Surrogate-model predictions for materials that may not exist:

tetragonal Pd2CuHg2(001) slab (space group #139); ML-RPBE; RPBE adsorption energy of H: 0.38 eV
monoclinic Tl2Ge2ZrSe4(11-1) slab (space group #12); ML-RPBE; RPBE adsorption energy of N: 1.45 eV
Zr4BiTe5 (space group C2/m), (100) surface; an ML model of the study of adsorption in HSE06 (starting from r²SCAN's structures); HSE06-calculated hydrogen adsorption energy ΔE_H: 0.10 eV
trigonal Na14Mg2O9(0001) slab (space group #147); ML-RPBE; RPBE adsorption energy of Cl: -1.01 eV
hexagonal GaN(10-10) slab (space group #186); an ML model of the study of adsorption in HSE06+D4 (starting from r²SCAN's structures); ΔE_ads(H2O) at the HSE06-D4 level: -1.26 eV
Y3CrB7 (space group Cmcm), (001) surface; ML-RPBE; RPBE adsorption energy of Cl: -2.72 eV
Cu2HgSeTeS3 (space group Cm), (010) surface; an ML model of the study of adsorption in HSE06 (starting from r²SCAN+rVV10's structures); HSE06-calculated hydrogen adsorption energy ΔE_H: 0.32 eV
orthorhombic InNb2MoO6(133) slab (space group #38); ML-RPBE; RPBE adsorption energy of H: -0.16 eV
cubic Co2NbSi(110) slab (space group #225); ML-DFT (r2SCAN); ΔE_O* (r2SCAN): -2.08 eV
monoclinic MgGeB2O6(71-1) slab (space group #15); an ML model of the study of adsorption in HSE06 (starting from r²SCAN's structures); HSE06-calculated chlorine adsorption energy ΔE_Cl: 1.08 eV
orthorhombic Ti4AgGa7Sn4(111) slab (space group #71); an ML model of the study of adsorption in HSE06 (starting from r²SCAN's structures); HSE06-calculated hydrogen adsorption energy ΔE_H: -0.26 eV
monoclinic Mg3Sb2(001) slab (space group #10); ML-RPBE; RPBE adsorption energy of H: 0.91 eV
tetragonal Nb6NiGe(102) slab (space group #123); ML-DFT (r2SCAN); ΔE_C* (r2SCAN): 0.53 eV
monoclinic Co16Ru47Ge(311) slab (space group #8); an ML model of the study of adsorption in HSE06+D4 (starting from r²SCAN's structures); energy of adsorption of nitrogen from D4-corrected HSE06: -1.38 eV
tetragonal Mg2Zr3Cu(001) slab (space group #129); an ML model of the study of adsorption in HSE06+D4 (starting from r²SCAN+rVV10's structures); ΔE_ads(CO) at the HSE06-D4 level: -1.15 eV
CaPt2In5 (space group Immm), (100) surface; ML-RPBE; RPBE adsorption energy of H: -0.15 eV
orthorhombic NiFePd14(100) slab (space group #38); an ML model of the study of adsorption in HSE06 (starting from r²SCAN's structures); adsorption energy E_ads of CO calculated with the HSE06 hybrid functional: -1.83 eV
orthorhombic NaRb2VSe3S(010) slab (space group #62); ML-DFT (r2SCAN); ΔE_H* (r2SCAN): 0.07 eV
MgV4O11 (space group P6322), (11-22) surface; an ML model of the study of adsorption in HSE06+D4 (starting from r²SCAN's structures); energy of adsorption of hydrogen from D4-corrected HSE06: -1.27 eV
tetragonal Ca3HfZnO6(001) slab (space group #123); an ML model of the study of adsorption in HSE06 (starting from r²SCAN's structures); HSE06-calculated oxygen adsorption energy ΔE_O: 2.83 eV
rhombohedral Li2Pd5Au12(10-11) slab (space group #166); ML-RPBE; CO adsorption energy using the revised PBE functional of Hammer, Hansen and Nørskov: -1.21 eV
tetragonal LaAuSi3(110) slab (space group #107); ML-RPBE; CO adsorption energy using the revised PBE functional of Hammer, Hansen and Nørskov: -0.57 eV
monoclinic Ag2MgSiSe4(010) slab (space group #7); an ML model of the study of adsorption in HSE06 (starting from r²SCAN+rVV10's structures); HSE06-calculated sulfur adsorption energy ΔE_S: 0.76 eV
orthorhombic Cu2BeGeS4(010) slab (space group #31); an ML model of the study of adsorption in HSE06+D4 (starting from r²SCAN's structures); energy of adsorption of hydrogen from D4-corrected HSE06: 1.07 eV